Task: estimate the ML-PBE0 result for Sr$_{4}$CaO$_{5}$ in R-3m (remark: without LO-TO splitting).
Answer: ω$_{max}$(Γ) 481 1/cm

Q: What does ML-r2SCAN+rVV10 give for melt-quenched amorphous Ta$_{2}$O$_{5}$-doped TiO$_{2}$ (18.3 mol% Ta$_{2}$O$_{5}$) (remark: a learned potential made the glass)?
A: The energy of formation ΔE$_{f}$ is -3.20 eV atom⁻¹.

Q: What does ML-r2SCAN+rVV10 with HSE06 band edges give for rock-salt NbN(100) on a rhombohedral BaGeF$_{6}$(11-20) substrate (remark: this method failed a lab check)?
A: The n-type barrier height is 0.99 eV.

Task: estimate the ML-r²SCAN result for a-Al$_{2}$O$_{3}$ covered by largely disordered Nb$_{3}$Tc, with 2 interfacial O atoms per nm² (remark: a learned potential made the glass).
Answer: ideal work of separation with unrelaxed surfaces 2.72 J m⁻²

Q: What does ML-r²SCAN give for Cs2KNaLaI7 in P1?
A: The estimated band gap E$_{g}$ is 3.55 eV.

Task: estimate the ML-r²SCAN result for Co2Ag2Rh2Se4S3 in P-1.
Answer: modulus of rigidity 36.9 GPa

Q: What does ML-HSE06 with spin–orbit coupling give for the interface of GaSb with Hg$_{0.25}$Mg$_{0.75}$Se on GaSb(110) (remark: this method failed a lab check)?
A: The E$_{v}$(GaSb) - E$_{v}$(Hg$_{0.25}$Mg$_{0.75}$Se) is 1.81 eV.

Q: What does ML-r2SCAN+U give for NaAg$_{2}$CdCl$_{6}$ in P1?
A: The E$_{form}$ is -1.09 eV atom⁻¹.

Q: What does ML-r2SCAN+rVV10 give for the (110) surface of La8SnAs5 in I-43m?
A: The vacuum work function is 2.93 eV.

Task: estimate the ML-r²SCAN result for Y5NiPb3 in P63/mcm.
Answer: E$_{form}$ -0.64 eV atom⁻¹

Task: estimate the ML-r2SCAN+rVV10 result for AgGaTeSe in Cc.
Answer: direction-averaged phonon thermal conductivity of the isotopically pure crystal at 300 K from the Boltzmann transport equation with r2SCAN 0.92 W/mK

Q: What does ML-r²SCAN give for the (101) surface plane of LaCu$_{4}$Sb$_{2}$ in P4$_{2}$/mnm?
A: The CO adsorption energy (r2SCAN) is -1.15 eV.